# ML estimates for materials that may not exist (not calculations)

With ML-r2SCAN meta-GGA, we obtain for the (11-1) Sc₄TeO₅ surface (space group C2/m) a tensile surface stress averaged over directions of 1.13 N/m.
Calculations on the (100) surface of MgIr2Cu (space group Fm-3m) with ML-r2SCAN meta-GGA yield a tensile surface stress averaged over directions of 2.16 N/m.